Compound  Space group  Functional  Bulk resistivity at room temperature [μΩ·cm]
W5PtC4  P-6m2  ML-DFT-r2SCAN  20
Nd5Bi3  P4/mmm  ML-DFT-r2SCAN  59
Mg2MnZnFe2C6  P63/mmc  ML-DFT-r2SCAN  66
Hf22N23  P-3m1  ML-DFT-r2SCAN  36
FeSiPd  Pm  ML-PBEsol with spin–orbit coupling  54
AgCuSb  P63mc  ML-DFT-r2SCAN  21
Ca9Mg6Zr5Sc4Si3  Pmm2  ML-DFT-PBEsol  119
DySrAl  P-62m  ML-DFT-r2SCAN  95
AlNi3  I4/mmm  ML-DFT-PBEsol  9
Ba3Ru2P4  P-1  ML-DFT-r2SCAN  160
Rb8Tl11  R-3c  ML-DFT-r2SCAN  149
Y3Al3Ge2  Aea2  ML-DFT-r2SCAN  49
S5Te6  R-3m  ML-DFT-r2SCAN  90
Li3La4Ga2Fe3P3  Pmmn  ML-PBEsol with spin–orbit coupling  139
FeCuIr4Pt4  Pc  ML-DFT-r2SCAN  31
MgHf8  I4/mmm  ML-DFT-r2SCAN  81
Hf4VZn3  P1  ML-DFT-r2SCAN  120
ScHf2C3  I4/mmm  ML-DFT-PBEsol  9
Ni3Pt2Sn4  P3m1  ML-PBEsol with spin–orbit coupling  11
CaLa10FeNi4As4  R-3m  ML-DFT-r2SCAN  125
NaTa7W6Bi2  Pm  ML-DFT-r2SCAN  51
Mn3B4  C222  ML-DFT-r2SCAN  35
Hf3Zr2Ni2Pt3  Pnnn  ML-DFT-r2SCAN  67
LaRhAl4Si2  I4mm  ML-DFT-r2SCAN  30